Rough figures, taken from calculations and perturbed at random

m-HfO₂, complex formed by a substitutional Ti impurity at the Hf site and a substitutional Y impurity at the Hf site (Ti_Hf–Y_Hf) by approximate HSE => E(0/-1) - E_VBM 0.86 eV
monoclinic ZrO2 (P21/c), Ga on Zr's site next to interstitial F by approximate HSE (remark: Ga_Zr–F_i(+1) can rearrange into a lower defect; a lower state of Ga_Zr–F_i(+1) may be missing) => E(+1/0) - E_VBM 0.7 eV